Approximate values from a learned model for materials that may not exist:

[ML-r2SCAN+rVV10] Hf–B–Zn–O glass (27.8 at.% Hf, 5.2 at.% B, 1.7 at.% Zn and 65.2 at.% O) (remark: a learned potential made the glass): formation energy = -3.5 eV/atom